ML estimates for known or invented materials (not calculations)

We ran ML-r2SCAN+rVV10 on amorphous Ta-Mg-Al-O (cation ratio Ta:Mg:Al = 67:25:8) (remark: a learned potential made the glass) and found that its tensile modulus is 102 GPa.

When amorphous indium-tin-tellurium-selenium (19 at.% In, 6 at.% Sn, 36 at.% Te and 39 at.% Se) is calculated with ML-r2SCAN+rVV10 (remark: a learned potential made the glass), the tensile modulus is 24.6 GPa.

We ran ML-r2SCAN+rVV10 on amorphous Sn33Te15Se52 (remark: a learned potential made the glass) and found that its tensile modulus is 23.0 GPa.

We ran ML-r2SCAN+rVV10 on amorphous Bi-La-Hf-O (cation ratio Bi:La:Hf = 71:19:10) (remark: a learned potential made the glass) and found that its tensile modulus is 49.7 GPa.